Approximate values: calculated results with some random noise added.

Density functional theory with approximate r2SCAN meta-GGA puts the segregation energy E_seg from the Si₀.₂₅Ge₀.₇₅ interior for the Ge/Si₀.₂₅Ge₀.₇₅(001) heterojunction with Na incorporated interstitially at the interface (0.79×10¹⁴/cm²) (remark: the alloy is an ordered stand-in) at 0.0 eV.
Approximate r2SCAN meta-GGA | a substitutional Bi impurity (As or P site) at the In₀.₅Ga₀.₅P/GaAs(001) interface (0.78×10¹⁴/cm²) | segregation energy E_seg from the GaAs interior | -0.02 eV
Note that the approximate r2SCAN meta-GGA impurity energy at the interface relative to the Ge interior for carbon substituted for germanium or silicon at the interface of Ge grown on Si(001) (0.84×10¹⁴/cm²) is about -0.3 eV.
The approximate HSE06 hybrid DFT value of the segregation energy E_seg from the GaN interior for the In₀.₂₅Ga₀.₇₅N/GaN(0001) heterojunction with an interfacial Cl interstitial (2.85×10¹⁴/cm²) is -1.13 eV.
As for C in place of Ge or Si at the interface of Ge on Si(001) (1.69×10¹⁴ per cm²), the impurity energy at the interface relative to the Si interior with approximate HSE06 hybrid DFT comes out at -0.06 eV.
Going by approximate HSE06 hybrid DFT, the segregation energy E_seg from the In₀.₂₅Ga₀.₇₅As interior for C substituting for As at the In₀.₂₅Ga₀.₇₅As/GaAs(001) heterointerface (1.56×10¹⁴/cm²) should be about -0.03 eV.
Approximate HSE06 hybrid DFT puts the impurity energy at the interface relative to the Si interior for Se in place of Ge or Si at the interface of Ge on Si(111) (1.95×10¹⁴ per cm²) at about 0.0 eV.
If you need the segregation energy E_seg from the GaAs interior for a substitutional Cd impurity (Ga or In site) at the In₀.₅Ga₀.₅P/GaAs(001) interface (1.56×10¹⁴/cm²), approximate r2SCAN meta-GGA gives -0.05 eV.
The approximate r2SCAN meta-GGA functional places the segregation energy E_seg from the GaAs interior for Sb in place of As at the interface of Al0.25Ga0.75As on GaAs(001) (0.78×10¹⁴ per cm²) at -0.02 eV.
We consider a substitutional Cd impurity (Al or Ga site) at the Al₀.₂₅Ga₀.₇₅As/GaAs(001) interface (1.56×10¹⁴/cm²), for which the approximate HSE06 hybrid DFT segregation energy E_seg from the GaAs interior is 0.0 eV.
The predicted segregation energy E_seg from the GaAs interior for a substitutional Se impurity (As or P site) at the In₀.₅Ga₀.₅P/GaAs(001) interface (1.56×10¹⁴/cm²), using approximate r2SCAN meta-GGA, is about -0.17 eV.
The approximate r2SCAN meta-GGA number for the segregation energy E_seg from the Si₀.₇₅Ge₀.₂₅ interior of an interfacial In_Ge or In_Si defect in the Si₀.₇₅Ge₀.₂₅/Si(001) heterostructure (0.84×10¹⁴/cm²) (remark: the alloy is an ordered stand-in) is 0.06 eV.
When an interfacial Cd impurity occupying the Al, Ga or In site in the In₀.₅Al₀.₅P-on-In₀.₅Ga₀.₅P(001) heterostructure (0.78×10¹⁴/cm²) is treated with approximate r2SCAN meta-GGA, the segregation energy E_seg from the In₀.₅Al₀.₅P interior is about -0.1 eV.
What does approximate r2SCAN meta-GGA give for the segregation energy E_seg from the In₀.₅Ga₀.₅P interior of Be in place of Al, Ga or In at the interface of In0.5Al0.5P on In0.5Ga0.5P(001) (0.78×10¹⁴ per cm²)? 0.01 eV.
The table lists the approximate HSE06 hybrid DFT segregation energy E_seg from the GaAs interior for the Al₀.₂₅Ga₀.₇₅As/GaAs(001) heterojunction with an interfacial H interstitial (1.56×10¹⁴/cm²) as about 0.0 eV.
For the segregation energy E_seg from the GaAs interior of Cu as an interstitial at the interface of GaAs on Ge(110) (1.46×10¹⁴ per cm²) (remark: another sort of site lies lower), approximate r2SCAN meta-GGA yields -0.2 eV.
